ML estimates for known or invented materials.

With ML-r2SCAN, we obtain for Sn4Nb3Sc2 (Pnma) a universal anisotropy index A^U of 0.123. With ML-r2SCAN, we obtain for Mg3TeS2 (Cc) a maximum shear piezoelectric coefficient d of 9.0 pC/N.